formula; symmetry; case; theory; remark; result
TlIn2Sn3Se5; I4/mmm; -; ML-r²SCAN+rVV10; -; interband ε_2 at 2 eV 24
Al6Cu2Ir; Immm, orthorhombic; -; ML-r²SCAN; -; interband ε_2 at 0.75 eV 37
Ba8Cs3In3O18Sr4; Cmcm, orthorhombic; -; ML-r²SCAN; -; vibrational free energy at 1000 K -371 meV atom⁻¹
Ge2Se3S3; I212121; -; ML-r²SCAN+rVV10; -; estimated direct-gap volume deformation potential a_V 1.5 eV
SbSc2; R-3, rhombohedral; -; ML-r²SCAN; -; hyperbolic spectral bandwidth Δ(ħω) 0.00 eV
(110) Ca2Se4Sn surface; Pnma, orthorhombic; -; ML-r²SCAN+rVV10; -; energy of filled surface states above the top of the valence band 1.1 eV
ScSn10Pt7; R-3c; -; ML-r²SCAN+rVV10; -; volume-normalized absorption cross section of a small nanosphere in water (700–1350 nm) 5.0 μm²/μm³
Ag2GeHgSTe3; Cm, monoclinic; at 300 K; ML-r²SCAN+rVV10; -; lattice thermal conductivity κ_L 0.4 W/m-K
TiNb3Mo8; R3m; -; ML-r²SCAN; -; imaginary relative permittivity (2nk) at 633 nm 36
Ge4Sc3Si2Zr3; P2, monoclinic; -; ML-r²SCAN; -; interband ε_2 at 0.75 eV 31
Al2Br6Cl2Mn; C2/m, monoclinic; -; ML-r²SCAN+U+rVV10 shifted to the HSE06 gap; -; estimated energy difference ΔE (absorption onset minus band gap) 0.28 eV
Au2Nb; I4/mmm, tetragonal; -; ML-r²SCAN; probably metallic, and in good metals electrons carry most of the heat; minimum lattice thermal conductivity κ_min 0.63 W/m-K